Machine-learning estimates for materials that may not exist (not simulated directly)

formula  symmetry  case  functional  remark  result
Ge0.84375Si0.15625–AlP0.375As0.625 heterointerface, pseudomorphic on Ge(110)  -  -  ML-HSE06 + SOC  this method failed a lab check  electron barrier from the first layer into the second -0.09 eV
NiSi(001) (Pnma)/C(100) (Fd-3m) stack, coincidence cell 2  -  -  ML-r²SCAN+rVV10 with HSE06 band edges  this method failed a lab check  electron barrier 4.47 eV
HfB2/Ge(111) stack  -  -  ML-r²SCAN with HSE06 band edges  this method failed a lab check  electron barrier 0.59 eV
CsGaS3  P21/c  -  ML-r²SCAN+rVV10  -  hole mass 2.80 m_e
Li3V2In4GaO14  C2/m  temperature: 300  ML-r²SCAN  -  mean lattice thermal conductivity with one isotope of each element at 300 K by the Boltzmann equation in r2SCAN 3.6 W/(m K)
HgPdIn2S4  Fmm2  Hg on In's site, in the growth that favours it most  ML-r²SCAN with HSE06 band edges  further charges may be stable  formation energy with Fermi level in mid gap 0.54 eV
Pb2ZrTiO6  P4mm  Al on Ti's site, in the growth that favours it most  ML-r²SCAN with HSE06 band edges  further charges may be stable  formation energy with Fermi level in mid gap 0.07 eV
Y6TeO12(10-14)  R-3  from the bulk band edges  ML-HSE  -  ionization energy 6.69 eV
CdSc2O4  Fd-3m  -  ML-r²SCAN+rVV10  -  electron effective mass 0.45 electron masses
AuSr on amorphous HfO2  -  -  ML-r²SCAN  a learned potential made the glass  unrelaxed work of separation 2.04 J/m²
amorphous Si24Sb7S69  -  -  ML-r²SCAN+D3  a learned potential made the glass  predicted gap without tail states 2.59 eV
KSc3F10  Fm-3m  selenium on the fluorine site, in the growth that favours it most  ML-r²SCAN with HSE06 band edges  further charges may be stable  formation energy with Fermi level in mid gap 2.79 eV
crystalline ScVN2 in contact with amorphous SiO2  -  -  ML-r²SCAN  a learned potential made the glass  unrelaxed work of separation 0.95 J/m²
Cu2InGe3  Fdd2  -  ML-r²SCAN  -  bulk modulus 82 GPa
ordered Sc7Hf0.5Zr0.5  Amm2  -  ML-r²SCAN  -  plasma frequency 1.83 eV
Sr3(PO4)2  R-3m  oxygen self-interstitial  ML-HSE  further charges may be stable  transition level above valence band (+1/0) 1.15 eV
Ca3Co5Al2Si5  Pmm2  (111) surface  ML-RPBE  -  adsorption energy of CO by RPBE -1.96 eV
Nb-doped Ni at 550 K  -  -  ML-r²SCAN  -  free energy of segregation to grain boundaries -0.62 eV
SrPdIn  C2/m  neutral missing strontium atom, Sr-rich  ML-r²SCAN  -  formation energy 2.61 eV
NaTa2N3  P63/mmc  neutral missing sodium atom, Na-rich  ML-r²SCAN  -  formation energy 0.96 eV
monolayer GaS on VS2  -  -  ML-r²SCAN+rVV10 with HSE06 band edges  this method failed a lab check  electron barrier 1.96 eV
Ni3Si(100) (Pm-3m)/Cu2CdGeSe4(103) (I-42m) stack  -  -  ML-r²SCAN+rVV10 with HSE06 band edges  this method failed a lab check  electron barrier 0.16 eV
CaYSb2Pd2  Cm  -  ML-r²SCAN+rVV10  -  plasma frequency 2.94 eV
PdGa3Al6  P-3m1  (02-21) surface  an ML model of the study of adsorption in HSE06 (starting from r²SCAN+rVV10's structures)  -  adsorption energy of O by HSE06 -1.47 eV